Output of a DFT surrogate for materials that may not exist (not simulated directly).

When the (131) surface of TaNbIr8 (Amm2) is calculated with ML-r²SCAN, the work function Φ is 5.13 eV.

We ran ML-r2SCAN+rVV10 on the (131) surface of C13H15FN2O2 (C2/c) and found that its ionization energy is 5.54 eV.

When amorphous Te31.4Ta3.9O49.2N15.5 is calculated with ML-r²SCAN (remark: a learned potential made the glass), the energy of formation is -1.31 eV per atom.

We ran ML-r²SCAN on Y2Cu2Pb (Cmmm) and found that its resistivity ρ at 300 K is 33.6 μΩ·cm.

When a Si-on-Al antisite defect in ZnAl2SiN4 (I-42m) is calculated with ML-DD-RSH-CAM (remark: further charges may be stable), the donor level (0/1+) above Ev is 5.32 eV.

We ran ML-r²SCAN on the (010) surface of Cd3SeS2 (Cc) and found that its oxygen adsorption energy calculated with the r²SCAN functional is 2.35 eV.

When substitutional Si on the La site in La2O3 (Ia-3) is calculated with ML-HSE (remark: further charges may be stable), the acceptor level (1−/0) above Ev is 4.27 eV.

When R-3m Bi(01-12) on Fm-3m PbS(100) is calculated with ML-r2SCAN+rVV10 with HSE06 band edges (remark: this method failed a lab check), the electron Schottky barrier is -0.03 eV.

When substitutional Cl on the O site in Ge(SeO3)2 (P21/c) is calculated with ML-HSE (remark: further charges may be stable), the donor level (0/1+) above Ev is 2.87 eV.

We ran ML-r²SCAN on GaSiO3 (P-31m) and found that its mean κ_lat at 300 K with no phonon–isotope scattering (r2SCAN phonon BTE) is 45 W/(m K).

When the (105) surface of Sm2Te3 (Immm) (from the bulk band edges) is calculated with ML-HSE (remark: 4f levels left out), the ionization energy is 5.30 eV.

We ran ML-r2SCAN+rVV10 on I4/mmm MoSi2(001) on Fm-3m Rb2Se(111) (remark: this method failed a lab check) and found that its work per unit area to separate the interface into two free surfaces is 0.37 J/m2.

When C14H10N2O4PtS4 (P-1) is calculated with ML-r2SCAN+rVV10 (remark: without LO-TO splitting), the highest-frequency Γ mode without LO–TO splitting is 3180 cm^-1.

When substitutional N on the O site in Y2Si2O7 (C2/m) is calculated with ML-r2SCAN with HSE06 band edges (remark: further charges may be stable), the acceptor level (1−/0) above Ev is 2.84 eV.

When SiO2/HfO2 (amorphous, oxide dipole layer with Ge/U = 50/50) is calculated with ML-r²SCAN (remark: a learned potential made the glass; this method failed a lab check; the HfO2 is largely crystalline), the Vt shift is -0.202 V.

We ran ML-r²SCAN on a dilute Pt impurity in Mn (Im-3m) and found that its solution energy relative to the elemental solute is -1.23 eV.